Machine-learning estimates, not calculations

Pnma SrRuO3(010)/I4/mcm Ta2Ni(211) stack
functional: ML-r2SCAN+rVV10
separation work: 5.3 J/m²

P-6m2 TaN(10-10)/P-3m1 Ni2In3(01-11) stack
functional: ML-r2SCAN+rVV10
separation work: 1.3 J/m²

Sc(0001)/B-terminated aluminium diboride-structured TiB2(0001) stack
functional: ML-r2SCAN+rVV10
remark: this method has passed no lab check, and failed one on pairs that react
ideal work of separation (W_sep): 6.1 J/m²

P6322 Ni3N(0001) on Fm-3m SrF2(111)
functional: ML-r2SCAN+rVV10
remark: this method failed a lab check: work of separation
separation work: 0.7 J/m²

Ag(001)/Sn-terminated orthorhombic perovskite-structured CaSnO3(010) stack
functional: ML-r2SCAN+rVV10
remark: this method failed a lab check: a work of adhesion's change between two substrates
ideal work of separation (W_sep): 1.2 J/m²

CuZn(110)/Ru-terminated caesium chloride-structured RuSi(111) stack
functional: ML-r2SCAN+rVV10
remark: this method has passed no lab check, and failed one on pairs that react
ideal work of separation (W_sep): 3 J/m²

I4_1/amd Sn(100)/Pnma CaZrO3(100) stack
functional: ML-r2SCAN+rVV10
remark: this method failed a lab check: work of separation
separation work: 0.8 J/m²

Fm-3m HfB12(111)/P-3m1 HfTe2(0001) stack
functional: ML-r2SCAN+rVV10
separation work: 0.5 J/m²

P4/mmm MnPt(101) on I4/mmm Mn2Au(110)
functional: ML-r2SCAN+rVV10
separation work: 3.2 J/m²

P6_3/mmc Sr(0001)/P-3m1 Co2AlSi2(0001) stack
functional: ML-r2SCAN+rVV10
separation work: 2.1 J/m²

Fd-3m Si(111)/I4_1/a CaZnF4(112) stack
functional: ML-r2SCAN+rVV10
separation work: 1.8 J/m²

Ba(110) on NbC(001) (rock salt structure)
functional: ML-r2SCAN+rVV10
remark: this method has passed no lab check, and failed one on pairs that react
ideal work of separation (W_sep): 1.3 J/m²